Surrogate-model predictions

ML-r2SCAN gives In interstitial [+1] in HfO2 (space group P21/c) (monoclinic) a hopping barrier for long-range diffusion of 2.22 eV.
estimated HSE06 gives vacancy-mediated tin diffusion in SiC (space group P63mc) (4H, on Si's site, paired with a vacancy of Si, charge +2) a long-range migration barrier of 7.07 eV.
ML-estimated HSE06 predicts that the Be_Al-C_i complex in theta-Al2O3 (space group C2/m) (remark: shallow levels aren't counted) has a (+3/+2) level measured from the valence band maximum of 0.25 eV.
ML-estimated HSE06 gives phosphorus at a gallium site beside aluminum replacing a gallium atom in hexagonal GaN a fixed-charge binding energy for Al_Ga(0) + P_Ga(0) → Al_Ga–P_Ga(0) of 0.1 eV.
surrogate HSE06 gives interstitial Fe next to interstitial Zr in baddeleyite (ZrO2) a binding energy (positive if they attract) (between neutral defects) of 0.78 eV.